Surrogate-model predictions

Ca$_{\mathrm{Ga}}$-N$_{\mathrm{i}}$ in wurtzite GaN was studied in surrogate HSE, where its binding energy (positive if they attract) (Fermi level at mid-gap) equals 0.91 eV.

Sc on Ge's site next to Sr on Ge's site in α-quartz GeO2 (space group P3121) was studied in ML-HSE, where its binding energy (positive if they attract) (between neutral defects) equals 1.79 eV.

Within ML-HSE, a complex of a substitutional manganese impurity at the yttrium site and a substitutional beryllium impurity at the yttrium site in cubic yttrium oxide is found to have a binding energy (positive if they attract) (between neutral defects) of 1.29 eV.

O$_{\mathrm{Zr}}$-Y$_{\mathrm{Zr}}$ in monoclinic ZrO$_{2}$ was studied in estimated HSE, where its binding energy (positive if they attract) (Fermi level at mid-gap) equals 0.54 eV.

Within ML-estimated HSE, Mg$_{\mathrm{Si}}$-Cu$_{\mathrm{i}}$ in alpha-quartz SiO$_{2}$ is found to have a binding energy (positive if they attract) (Fermi level at mid-gap) of 2.9 eV.

P$_{\mathrm{In}}$-Re$_{\mathrm{In}}$ in bixbyite In$_{2}$O$_{3}$ (space group Ia-3) was studied in ML-estimated HSE (remark: shallow levels aren't counted), where its transition level above valence band (+5/+4) equals 1.42 eV.

Within ML-predicted HSE, Na on Al's site next to Te on As's site in zinc-blende AlAs (space group F-43m) (remark: shallow levels aren't counted) is found to have a transition level above valence band (0/-1) of 0.44 eV.

Within estimated HSE, vacancy-assisted diffusion of substitutional Fe on C sites in SiC (space group P6$_{3}$mc) (4H, doubly negative) is found to have a migration barrier of 4.13 eV.

Within surrogate HSE, Ge on Sn's site next to Si on O's site in rutile SnO2 (space group P42/mnm) (remark: shallow levels aren't counted) is found to have a transition level above valence band (0/-1) of 2.56 eV.

In$_{\mathrm{i}}$ diffusion in Si (space group Fd-3m) (diamond-cubic, singly negative) was studied in ML-predicted r²SCAN, where its migration barrier equals 0.98 eV.

Within ML-HSE, B$_{\mathrm{Zr}}$-Li$_{\mathrm{Si}}$ in zircon-type ZrSiO$_{4}$ is found to have a binding energy (positive if they attract) (between neutral defects) of 2.27 eV.

Within estimated HSE, W$_{\mathrm{In}}$-Ni$_{\mathrm{i}}$ in CuAu-I ordered InGaAs$_{2}$ (modeled as an ordered alloy) (remark: shallow levels aren't counted) is found to have a transition level above valence band (+2/+1) of 0.17 eV.

Sn$_{\mathrm{Ga}}$-Cu$_{\mathrm{i}}$ in zinc-blende GaAs was studied in ML-predicted HSE (remark: shallow levels aren't counted), where its transition level below conduction band (+2/0) equals 0.39 eV.

Within surrogate HSE, Bi$_{\mathrm{Ge}}$-Pd$_{\mathrm{Ge}}$ in diamond-cubic Ge (space group Fd-3m) (remark: shallow levels aren't counted) is found to have a transition level above valence band (+1/0) of 0.15 eV.

Sb$_{\mathrm{i}}$ diffusion in BeO (space group P6$_{3}$mc) (wurtzite, singly positive) was studied in ML-estimated r²SCAN, where its migration barrier equals 1.16 eV.

B$_{\mathrm{Al}}$-Li$_{\mathrm{i}}$ in w-AlN was studied in estimated HSE (remark: shallow levels aren't counted), where its transition level above valence band (+1/-1) equals 5.2 eV.

Hf$_{\mathrm{Al}}$-I$_{\mathrm{O}}$ in θ-Al$_{2}$O$_{3}$ was studied in ML-predicted HSE (remark: shallow levels aren't counted), where its transition level above valence band (+1/0) equals 4.74 eV.

Si on Hf's site next to interstitial Be in monoclinic HfO2 (space group P21/c) was studied in estimated HSE, where its binding energy (positive if they attract) (between neutral defects) equals 2.04 eV.

Within estimated r²SCAN, Zr$_{\mathrm{i}}$ diffusion in ZnSe (space group F-43m) (zinc-blende, singly positive) is found to have a migration barrier of 1.28 eV.

Interstitial Cl next to interstitial Li in ZnTe (space group F-43m) was studied in ML-predicted HSE, where its binding energy (positive if they attract) (Fermi level at the valence band's top) equals -0.05 eV.

Within ML-estimated HSE, Ga$_{\mathrm{Hf}}$-La$_{\mathrm{Zr}}$ in HfZrO$_{4}$ (space group Pc) (modeled as an ordered alloy) (remark: shallow levels aren't counted) is found to have a transition level below conduction band (+2/+1) of 5.16 eV.

Mg$_{\mathrm{La}}$-Si$_{\mathrm{La}}$ in A-type La$_{2}$O$_{3}$ was studied in surrogate HSE, where its binding energy (positive if they attract) (Fermi level at mid-gap) equals 0.38 eV.

Within ML-predicted HSE, Mg on Si's site next to interstitial K in zinc-blende SiGe (space group F-43m) (an ordered alloy) is found to have a binding energy (positive if they attract) (Mg_Si(-2) + K_i(+1) → Mg_Si–K_i(-1)) of 0.88 eV.

Within estimated r²SCAN, vacancy-assisted diffusion of substitutional La on Ti sites in TiN (space group Fm-3m) (rock-salt) is found to have a migration barrier of 4.17 eV.